Predictions of a model fitted to DFT for real and hypothetical materials (not first-principles results):

Crystal & Symmetry & Theory & Result \\
\hline
Zn$_4$Cu$_7$Ru & Fm$\bar{3}$m & ML-r²SCAN & plasma energy ħω_p 5.07 eV \\
VSn$_3$Mo$_2$Ir$_4$Rh$_2$ & Fm$\bar{3}$m & ML-r²SCAN & plasma energy ħω_p 2.58 eV \\
MoRu$_2$Cu & Cmcm & ML-r²SCAN, from the Fermi surface & average Drude plasma frequency 4.15 eV \\
ScMg5Ru6 & Immm & ML-r²SCAN & plasma energy ħω_p 4.60 eV \\
Y5GeZn5 & C2/m & ML-r²SCAN+rVV10 & plasma energy ħω_p 2.45 eV \\
SrCoZn$_3$ & Pm$\bar{3}$m & ML-r²SCAN & plasma energy ħω_p 3.13 eV \\
FeCo$_3$B$_4$ & Pm & ML-r²SCAN & plasma energy ħω_p 2.18 eV \\
Ni$_9$Sn$_3$Se$_{13}$ & P4/mbm & ML-r²SCAN & plasma energy ħω_p 1.61 eV \\
Cu$_{14}$Ni$_{11}$Pt$_3$ & Cmmm & ML-r²SCAN, from the Fermi surface & average Drude plasma frequency 4.59 eV \\
Ti$_2$RuB$_2$ & P4/mbm & ML-r²SCAN & plasma energy ħω_p 3.05 eV \\
NiPt2Ga8 & Pmc21 & ML-r²SCAN & plasma energy ħω_p 4.55 eV \\
Er$_2$Fe$_2$Si$_2$C & C2/m & ML-r²SCAN & plasma energy ħω_p 1.73 eV \\